Calculated results with some random noise added

crystal  symmetry  case  method  remark  result
α-quartz SiO2  -  oxygen atom at an interstitial site beside a Ge_Si substitution  approximate HSE06  -  energy of the +1/0 transition below the conduction band bottom 6.88 eV
Hf0.5Zr0.5O2 in hafnia's polar orthorhombic form, with Hf and Zr in alternate (001) planes  -  Sr_Hf-Sr_Hf complex  approximate HSE06  the host may rearrange around Sr_Hf–Sr_Hf(0)  CBM-referenced depth of ε(0/-2) 3.91 eV
fluorite CaF2  -  nearest-neighbor pair of the fluorine vacancy and oxygen on the fluorine site  approximate HSE06  the host may rearrange around O_F–v_F(+2)  transition level below conduction band (+2/+1) 7.46 eV
wurtzite GaN  -  complex of a vacant Ga site and a N vacancy  approximate HSE06  a lower state of v_Ga–v_N(+2) may be missing  depth of the +3/+2 level below the CBM 2.65 eV
diamond cubic Si  Fd-3m  Ge_Si-In_Si pair  approximate HSE06  Ge_Si–In_Si(0) may not be converged  charge transition level (0/-1) below the conduction band minimum 1.31 eV
rock-salt MgO  -  N on O's site next to Ti on Mg's site  approximate HSE06  -  energy of the 0/-1 transition below the conduction band bottom 0.05 eV
wurtzite AlN  -  S_N-V_N complex  approximate HSE06  -  transition level below conduction band (+2/+1) 2.04 eV
monoclinic HfO2  -  Y at a Hf site beside Sn substituting for Hf  approximate HSE06  -  +1/0 level below the conduction band minimum 5.26 eV